Surrogate-model predictions

[ML-hybrid DFT (HSE06)] monoclinic ZrO2 (P21/c), Y on Zr's site next to interstitial vanadium (V, which isn't a vacancy): binding energy of the complex (> 0 is attractive) for neutral defects = 3.98 eV
[surrogate hybrid DFT (HSE06)] sapphire (Al₂O₃), pair made of Ba at the Al position and Ti at the Al position: binding energy of the complex (> 0 is attractive) for Ba_Al (q = -1) + Ti_Al (q = +1) ⇌ (Ba_Al–Ti_Al) (q = 0) = 0.97 eV
[surrogate hybrid DFT (HSE06)] hexagonal GaN, pair made of Nb at the Ga position and P at the N position: binding energy of the complex (> 0 is attractive) for neutral defects = 0.34 eV
[estimated hybrid DFT (HSE06)] zinc-blende GaAs (F-43m), La on Ga's site next to S on As's site: binding energy of the complex (> 0 is attractive) for neutral defects = 0.37 eV